ML estimates for real and hypothetical materials:

## CrLiS2 [#164]
ML-r²SCAN shifted to the HSE06 gap results
birefringence at 589 nm: 0.30

## potassium iodate [#62]
ML-r²SCAN shifted to the HSE06 gap results
birefringence at 589 nm: 0.154

## sodium hydroxide [#63]
ML-r²SCAN shifted to the HSE06 gap results
birefringence at 589 nm: 0.030

## Be2AuO2Cl [R-3m]
ML-r²SCAN shifted to the HSE06 gap results
birefringence at 589 nm: 0.180

## GaIn2ScSe6 [#15]
ML-r²SCAN+rVV10 shifted to the HSE06 gap results
birefringence at 589 nm: 0.251

## AgH5N4S2Si4 [#2]
ML-r²SCAN+rVV10 shifted to the HSE06 gap results
birefringence at 589 nm: 0.108

## rubidium chlorate [#160]
ML-r²SCAN shifted to the HSE06 gap results
birefringence at 589 nm: 0.154

## Ca4Cd4Sb2Te11 [#15]
ML-r²SCAN+rVV10 shifted to the HSE06 gap results
birefringence at 589 nm: 0.49

## InMoO3 [#194]
ML-r²SCAN+U shifted to the HSE06 gap results
birefringence at 589 nm: 0.101

## C3H8NKO6S [#14]
ML-r²SCAN+rVV10 shifted to the HSE06 gap results
birefringence at 589 nm: 0.048

## BaLa2SnO6 [R-3]
ML-r²SCAN shifted to the HSE06 gap results
birefringence at 589 nm: 0.071

## KCoO2 [P-1]
ML-r²SCAN shifted to the HSE06 gap results
birefringence at 589 nm: 0.40

## LaAcCr2O8 [I-4m2]
ML-r²SCAN+U shifted to the HSE06 gap results
birefringence at 589 nm: 0.143

## HgPdP2O7 [C2/c]
ML-r²SCAN shifted to the HSE06 gap results
birefringence at 589 nm: 0.143

## AsBiCs4K2 [#187]
ML-r²SCAN+rVV10 shifted to the HSE06 gap results
birefringence at 589 nm: 0.30

## Hg2CdZnS4 [R-3]
ML-r²SCAN+rVV10 shifted to the HSE06 gap results
birefringence at 589 nm: 0.062

## FeO3Se [#14]
ML-r²SCAN shifted to the HSE06 gap results
birefringence at 589 nm: 0.088

## Co2F6Li [#5]
ML-r²SCAN+U shifted to the HSE06 gap results
birefringence at 589 nm: 0.215

## AgCuO4V [#62]
ML-r²SCAN+U shifted to the HSE06 gap results
birefringence at 589 nm: 0.166

## Cs2US4 [I4/mmm]
ML-r²SCAN shifted to the HSE06 gap with spin–orbit coupling results
birefringence at 589 nm: 0.34

## Mg4Ti2PN7 [Pc]
ML-r²SCAN shifted to the HSE06 gap results
birefringence at 589 nm: 0.168

## Mg7Zr2O8(OH)6 [P63]
ML-r²SCAN shifted to the HSE06 gap results
birefringence at 589 nm: 0.0194

## Lu3S12Y5 [#1]
ML-r²SCAN shifted to the HSE06 gap results
birefringence at 589 nm: 0.0195

## Ba5La8Mn4O21 [P-1]
ML-r²SCAN+U shifted to the HSE06 gap results
birefringence at 589 nm: 0.032

## Cs5K5O12Y2 [#12]
ML-r²SCAN shifted to the HSE06 gap results
birefringence at 589 nm: 0.070

## silver metaphosphate [#148]
ML-r²SCAN shifted to the HSE06 gap results
birefringence at 589 nm: 0.0148

## Na36H34Al2NiO6 [P-1]
ML-r²SCAN+rVV10 shifted to the HSE06 gap results
birefringence at 589 nm: 0.0085

## SrCaCdTe3 [Cmcm]
ML-r²SCAN+rVV10 shifted to the HSE06 gap results
birefringence at 589 nm: 0.051

## Zn2ScO2(BO3) [Pbam]
ML-r²SCAN shifted to the HSE06 gap results
birefringence at 589 nm: 0.040

## SnWO4 [P21/c]
ML-r²SCAN shifted to the HSE06 gap results
birefringence at 589 nm: 0.151

## F6PoSr [#148]
ML-r²SCAN+U shifted to the HSE06 gap results
birefringence at 589 nm: 0.0104

## BrCd2F2I [#99]
ML-r²SCAN shifted to the HSE06 gap with spin–orbit coupling results
birefringence at 589 nm: 0.120